Neural-network predictions for materials that may not exist

formula; space group; system; theory; remark; result
YFeO3(001) (Pnma) on top of La2Hf2O7(110) (Fd-3m); -; -; ML-r²SCAN+rVV10 with HSE06 band edges; -; band offset VBM(YFeO3) − VBM(La2Hf2O7) 0.42 eV
ScNiIn2; Cmcm, orthorhombic; neutral vacancy on the In sublattice, In-rich growth conditions; ML-r²SCAN; -; E_form 1.85 eV
K4Cr3Ag2O12; P-1, triclinic; -; ML-HSE; -; predicted band gap Eg 3.02 eV
NiZr2 (20-21) surface; P6/mmm, hexagonal; -; ML-r²SCAN+rVV10; -; γ_surf 2.10 J m⁻²
PtHf2Ag; Pnma, orthorhombic; Hf–Ag exchange defect, charge: 0; ML-r²SCAN; -; swap energy ΔE_swap for two nearby atoms 1.51 eV
Ba3Sn2MoO9; C2/m, monoclinic; -; ML-r²SCAN+U; -; hole eff. mass 6.4 m₀
La2Ni3Al; R-3m; (20-25) surface; ML-r²SCAN+rVV10; -; work function φ 2.79 eV
BaSb2O6(10-12) (P-31m) with a ScPt3(110) (Pm-3m) overlayer; -; -; ML-r²SCAN+rVV10; this method failed a lab check; work of separation per unit area 2.17 J m⁻²